Calculated results with some random noise added

formula & space group & system & theory & remark & result \\
\hline
HfO2 & Pca21 & C on O's site next to C on O's site & approximate DFT-HSE06 & a level of C_O–C_O may be missing & pairing energy (energy cost of separating the pair) for $\mathrm{C_{O}}^{0}$ + $\mathrm{C_{O}}^{+}$ ⇌ ($\mathrm{C_{O}}$–$\mathrm{C_{O}}$)$^{+}$ 5.3 eV \\
diamond cubic Si & Fd-3m, cubic & defect pair of C on a lattice site and N on a lattice site & approximate DFT-HSE06 & - & pairing energy (energy cost of separating the pair) for $\mathrm{C_{Si}}^{0}$ + $\mathrm{N_{Si}}^{0}$ ⇌ ($\mathrm{C_{Si}}$–$\mathrm{N_{Si}}$)$^{0}$ 0.5 eV \\
cubic Y$_{2}$O$_{3}$ & - & defect pair of a N atom occupying an O lattice site and an Y-site vacancy & approximate DFT-HSE06 & - & pairing energy (energy cost of separating the pair) for $\mathrm{N_{O}}^{0}$ + $\mathrm{V_{Y}}^{3-}$ ⇌ ($\mathrm{N_{O}}$–$\mathrm{V_{Y}}$)$^{3-}$ -0.03 eV \\